Al(110)/ML WSSe (Se side down) junction by ML-r2SCAN+rVV10 with HSE06 band edges (remark: this method failed a lab check) -> barrier height Φ_Bn 0.69 eV
Ca₂LaMg₉ (space group R3̄m) by ML-r2SCAN meta-GGA -> intraband plasma frequency 3.53 eV
K₂Sr(ScO₂)₄ (space group C2/m) by ML-r2SCAN meta-GGA -> electron effective mass m* 1.30 m0
amorphous Si23Ge26S51 by ML-r2SCAN with HSE06's shift (remark: a learned potential made the glass; this method failed a lab check) -> predicted optical gap E_opt from Tauc extrapolation 1.44 eV
Ni₃PdN (space group Imma), neutral vacant N site, N-rich limit by ML-r2SCAN meta-GGA -> energy of formation 0.71 eV
a-GeLaOxNy (Ge:La = 73:27, O:N = 69:31) by ML-r2SCAN+rVV10 (remark: a learned potential made the glass) -> energy of formation from the elements -1.81 eV atom⁻¹
HfCrSi (space group I4/mmm), (102) surface by ML-DFT (PBEsol) -> vacuum work function 4.18 eV
film of Mo₂B on BAs(001) by ML-r2SCAN with HSE06 band edges (remark: this method failed a lab check) -> barrier height Φ_Bn 1.25 eV
NiH₁₀As₄O₁₆ (space group P1̄), (1̄11) surface, from the bulk band edges by ML-HSE06 hybrid DFT -> VBM depth below vacuum 8.54 eV
ThAuAl₂ (space group Cmcm), (201) surface by an ML model of the study of adsorption in HSE06+D4 (starting from r2SCAN's structures) -> energy of adsorption of COOH from the D4-corrected HSE06 hybrid functional -2.22 eV
Cd(101̄0)/ML BiOBr junction by ML-r2SCAN+rVV10 -> unrelaxed work of separation W_sep 0.28 J/m2
amorphous B62Si19Al14La5 oxide by ML-r2SCAN+rVV10 (remark: a learned potential made the glass) -> energy of formation from the elements -2.77 eV atom⁻¹
amorphous Si61Al26Y13 oxynitride with 6% N by ML-r2SCAN meta-GGA (remark: a learned potential made the glass) -> predicted band gap including tail states 4.13 eV
Mo₅ZnSi₂ (space group P4̄m2) by ML-r2SCAN meta-GGA -> predicted E_gap 0.00 eV
Li₅AlS₄ (space group P2₁/m) by ML-r2SCAN meta-GGA -> static dielectric constant 10.8
SrNiTe₂ (space group Cmcm) by ML-r2SCAN+rVV10 -> formation enthalpy -0.94 eV atom⁻¹
K₃NO₄ (space group Pnma) by ML-r2SCAN meta-GGA -> formation enthalpy -1.47 eV atom⁻¹
AgAl₉P₄S₈ (space group C2) by ML-r2SCAN meta-GGA -> G 31.2 GPa
SrRh₂Bi₂ (space group Cmmm) by ML-r2SCAN meta-GGA -> B_0 73 GPa
Ga₂AlAsSe₃ (space group Cm), (010) surface by ML-r2SCAN meta-GGA -> VBM depth below vacuum 5.67 eV
Ru(0001)/ZnAl₂O₄(001) by ML-r2SCAN+rVV10 with HSE06 band edges -> barrier height Φ_Bn 2.68 eV
a-Hf₀.₃₃Si₀.₃₇As₀.₃ by ML-r2SCAN+rVV10 (remark: a learned potential made the glass) -> mass density ρ_m 8.37 g/cc
Mg₆Zn₇Si₂Rh₅ (space group C2), Znᵢ diffusion, path: the easiest by ML-r2SCAN on a learned potential's paths -> diffusion energy barrier 0.37 eV
PdBi₂/ML BiOI junction by ML-r2SCAN+rVV10 -> unrelaxed work of separation W_sep 0.29 J/m2
Mg₅Zr₂GaN₇ (space group Cm) by ML-DFT-LDA -> B_0 162 GPa
Sr₂Ni (space group Pnma), (013) surface by ML-DFT-LDA -> vacuum work function 2.77 eV
amorphous As20Al12Se68 by ML-r2SCAN meta-GGA (remark: a learned potential made the glass) -> total dielectric constant (electronic + ionic) 10.3
Sn (space group C2/m), dilute Se solute by ML-r2SCAN+rVV10 -> solution energy E_sol (elemental solute reference) -0.18 eV
Cd₀.₁₂₅Zn₀.₈₇₅Se/In₀.₄₃₇₅Al₀.₅₆₂₅As₀.₅Sb₀.₅ heterojunction on a (001) GaAs substrate by ML-HSE06 + spin-orbit coupling (remark: this method failed a lab check) -> conduction-band edge of In₀.₄₃₇₅Al₀.₅₆₂₅As₀.₅Sb₀.₅ above that of Zn₀.₈₇₅Cd₀.₁₂₅Se 0.18 eV
Rb₂MnCl₆ (space group Fm3̄m) by ML-r2SCAN+U+rVV10 and HSE06 -> static dielectric constant 5.68
AgReO4 (space group I41/a) by ML-DD-RSH-CAM with spin-orbit coupling -> predicted E_gap 4.81 eV
film of Ta₂B on AlN(0001) by ML-r2SCAN with HSE06 band edges (remark: this method failed a lab check) -> barrier height Φ_Bn 2.55 eV